Output of a DFT surrogate for possibly hypothetical materials (not simulated directly)

With ML-DFT (r2SCAN), we obtain for tetragonal Ca<sub>2</sub>RhPt<sub>3</sub>Ga<sub>4</sub> (P-4m2, no. 115) a shear modulus G of 32.3 GPa.

With ML-DFT (r2SCAN), we obtain for rhombohedral Hf<sub>3</sub>B<sub>3</sub>Co (R-3m, no. 166) a shear modulus G of 141 GPa.

With ML-DFT (r2SCAN), we obtain for monoclinic Sn<sub>21</sub>Se<sub>4</sub>Te<sub>3</sub> (C2/m, no. 12) a shear modulus G of 19.4 GPa.

With ML-DFT (r2SCAN), we obtain for cubic Hg<sub>6</sub>Co<sub>16</sub>Si<sub>7</sub> (Fm-3m, no. 225) a shear modulus G of 59 GPa.

Calculations on tetragonal NdMnSi (P4/nmm, no. 129) with ML-DFT (r2SCAN) yield a shear modulus G of 52 GPa.

Calculations on RbBaScGe3O9 (P-1) with ML-DFT (r2SCAN) yield a shear modulus G of 36.3 GPa.

With ML-r²SCAN+D3, we obtain for tetragonal CaSiBiSe<sub>2</sub>S<sub>2</sub> (P4/nnc, no. 126) a shear modulus G of 16.7 GPa.

With ML-DFT (r2SCAN), we obtain for orthorhombic Ta<sub>4</sub>WNb<sub>3</sub> (Pmmm, no. 47) a shear modulus G of 53 GPa.

Calculations on orthorhombic Nb<sub>8</sub>MoC<sub>6</sub>Sb<sub>2</sub> (Amm2, no. 38) with ML-DFT (PBEsol) yield a shear modulus G of 109 GPa.

With ML-DFT (r2SCAN), we obtain for tetragonal Na<sub>2</sub>PdCl<sub>4</sub> (P4/ncc, no. 130) a shear modulus G of 7.8 GPa.

Calculations on tetragonal ordered In<sub>6</sub>Ni<sub>2</sub>Te<sub>3.5</sub>Se<sub>1.5</sub> (P4/mmm, no. 123) with ML-r²SCAN+rVV10 yield a shear modulus G of 25.3 GPa.

With ML-DFT (r2SCAN), we obtain for tetragonal CsHf<sub>2</sub>N<sub>3</sub> (I4/mmm, no. 139) a shear modulus G of 70 GPa.